These calculated values have been blurred a little, so none is exact.

Here the metastable double acceptor level (−1/−2) above E$_v$ for a Ga$_{\mathrm{Sn}}$-K$_{\mathrm{Sn}}$ pair in alpha-SnO (P4/nmm) is given by approximate r2SCAN as about 0.3 eV.
Next is a Ca$_{\mathrm{Al}}$-Zn$_{\mathrm{Al}}$ pair in α-Al$_2$O$_3$, where approximate HSE06 puts the binding energy for neutral pair from neutral constituents (isolated defects minus complex) at about 0.68 eV.
For a Nb$_{\mathrm{Hf}}$-Y$_{\mathrm{Hf}}$ pair in monoclinic HfO$_2$, approximate HSE06 gives the acceptor level (0/−1) below E$_c$ as about 1.42 eV.
This section concerns the YOF (0001)/Cu (001) interface (remark: this method failed a lab check: a work of adhesion's change between two substrates), whose reversible work per unit area to separate the interface into two free surfaces in approximate r²SCAN+rVV10 is about 0.44 J m⁻².
With the approximate r2SCAN functional, the maximum saddle-point energy of jumps in which the solute moves for diffusion of the Mn$_{\mathrm{Cu}}$-V$_{\mathrm{Cu}}$ complex in Cu works out to about 0.8 eV.
